Values estimated by a neural network (not first-principles results).

Calculations on CaSiGeSe5 (space group Pc, no. 7) with ML-DFT (r2SCAN) yield a formation energy from the elements of -0.86 eV per atom.

Calculations on Ba5Sr9Sb2Ru3Pb6 (space group P-1, no. 2) with ML-optB86b-vdW yield a formation energy from the elements of -0.51 eV per atom.

With ML-DFT (r2SCAN), we obtain for Ba4Mn3CrB16 (space group Pm, no. 6) a formation energy from the elements of -0.28 eV per atom.

Calculations on Cs3NaCd2H8 (space group P-3m1, no. 164) with ML-DFT (r2SCAN) yield a formation energy from the elements of -0.22 eV per atom.

Calculations on SrTe3Al6 (space group Cmc21, no. 36) with ML-r2SCAN+rVV10 yield a formation energy from the elements of -0.41 eV per atom.

With ML-DFT (r2SCAN), we obtain for Mg3Ru4O12 (space group Im-3m, no. 229) a formation energy from the elements of -1.59 eV per atom.

With ML-HSEsol, we obtain for Li8SiTe6 (space group I-4, no. 82) a formation energy from the elements of -0.92 eV per atom.

With ML-DFT (r2SCAN), we obtain for MnGaSi (space group P6/mmm, no. 191) a formation energy from the elements of -0.10 eV per atom.

Calculations on Zr3Tl2B4 (space group P-62c, no. 190) with ML-DFT (r2SCAN) yield a formation energy from the elements of -0.68 eV per atom.

With ML-DFT (r2SCAN), we obtain for Li8HoCa48Sc7O64 (space group I4/mmm, no. 139) a formation energy from the elements of -3.19 eV per atom.

With ML-DFT (r2SCAN), we obtain for LuMn3Al3Co (space group P4/mmm, no. 123) a formation energy from the elements of -0.31 eV per atom.

Calculations on BaLaCuTeSeS (space group Pnma) with ML-r2SCAN+rVV10 yield a formation energy from the elements of -1.81 eV per atom.

With ML-DFT (r2SCAN), we obtain for RbHf4N5 (space group R-3m, no. 166) a formation energy from the elements of -1.69 eV per atom.

With ML-DFT (r2SCAN), we obtain for Mn5Pd10In4Sb (space group R-3m) a formation energy from the elements of -0.53 eV per atom.

With ML-DFT (r2SCAN), we obtain for Nb4ZnGa (space group P4/mcc, no. 124) a formation energy from the elements of -0.21 eV per atom.

Calculations on NiCrO3 (space group R-3, no. 148) with ML-DFT (r2SCAN) yield a formation energy from the elements of -1.75 eV per atom.